Estimates from a network trained on simulations

[ML-r2SCAN meta-GGA] Ir2MnBa(100) surface in Pnma: work function = 2.30 eV
[ML-r2SCAN meta-GGA] Au4Ti4C3 in P-6m2: estimated band gap = 0.00 eV
[ML-DD-r2SCANH with spin-orbit coupling] Cd3SbN in Pm-3m: estimated band gap = 0.10 eV
[ML-r2SCAN, with HSE06's ε∞] Nb3Mn3Mg2Se4O8 in Pmma: static permittivity = 15.8
[ML-r2SCAN meta-GGA] ZnGeSiO5 in Pcca: bulk modulus = 134 GPa
[ML-HSE06 hybrid DFT] Fr3SiF7 in P4/mbm: electronic permittivity = 2.25
[ML-r2SCAN meta-GGA] BaGa2O4 in Cccm, (011) surface, from the bulk band edges: ionization energy = 6.70 eV
[ML-r2SCAN meta-GGA] ZrTeO4 in P21/c: electronic permittivity by r2SCAN = 4.73
[ML-r2SCAN+rVV10] LaCa4Sr8Ra4AsS16 in I4/m, neutral S vacancy, sulfur-rich environment: defect formation energy = 5.24 eV
[an ML model of the study of adsorption in HSE06+D4 (starting from r2SCAN's structures)] Co2ZnSn2 in P-3m1, (0001) surface: adsorption energy of OH by HSE06+D4 = 0.21 eV
[an ML model of the study of adsorption in HSE06 (starting from r2SCAN+rVV10's structures)] ordered ZrSnMo1.5W1.5N6(112) surface in P4_2/nnm: adsorption energy of S by HSE06 = -1.90 eV
[ML-r2SCANh] ordered BeMgSi2As3.875P0.125 in P1: estimated band gap = 1.97 eV
[ML-r2SCAN+rVV10] ErSeBr in P4/nmm: mean lattice thermal conductivity with one isotope of each element at 300 K by the Boltzmann equation in r2SCAN = 2.67 W/(m K)
[ML-HSE06 + spin-orbit coupling] AlAs/Al0.625Ga0.375As0.8125P0.1875 on Al0.4375Ga0.5625As(001) (remark: this method failed a lab check): electron barrier from the first layer into the second = 0.10 eV
[ML-r2SCAN+rVV10] NiBaP in P6_3/mmc (remark: without LO-TO splitting): top optical phonon = 315 cm-1
[ML-r2SCAN+rVV10 with HSE06 band edges] Mg3Se2S in Cc, Se-on-Mg antisite, Δμ at the growth limit of lowest defect ΔHf (remark: further charges may be stable): formation energy with Fermi level in mid gap = 1.97 eV
[ML-r2SCAN+rVV10 with HSE06 band edges] Ag2CdSnTe2Se2 in P3, Sn vacancy (remark: further charges may be stable): transition level above valence band (0/-1) = 0.62 eV
[ML-r2SCAN meta-GGA] Sr4NTe2 in I4/mmm, neutral Te vacancy, tellurium-rich environment: defect formation energy = 4.01 eV
[ML-r2SCAN meta-GGA] LaPd3 in Pnma: shear modulus = 35.1 GPa
[ML-DD-RSH-CAM] SnBa2 in Pnma, S at the Sn position (remark: further charges may be stable): transition level above valence band (+1/0) = 0.22 eV
[ML-r2SCAN meta-GGA] Pd3S4 in Fd-3m: bulk modulus = 108 GPa
[ML-r2SCAN+rVV10] Cs2HAuI8 in R3: estimated band gap = 0.97 eV
[ML-r2SCAN+rVV10] P-3m1 ZrSe2(0001) on Pm-3m MgPd(110) (remark: this method failed a lab check): work of separation = 0.95 J/m²
[ML-HSE06 hybrid DFT] WZrLu2Sr2O10 in Pnma: estimated band gap = 4.14 eV